Crystal & Symmetry & Method & Remark & Result \\
\hline
Au3Ga & Cmcm, #63 & ML-DFT-r2SCAN & - & bare plasma frequency ωpl 6.45 eV \\
β-(Al0.375Ga0.625)2O3/β-(Al0.75In0.25)2O3, pseudomorphic on β-Al1.25In0.5Ga0.25O3(010) & - & an ML model of a dielectric-dependent hybrid + SOC & this method failed a lab check & ΔEc (β-Al1.5In0.5O3 relative to β-Al0.75Ga1.25O3) 0.05 eV \\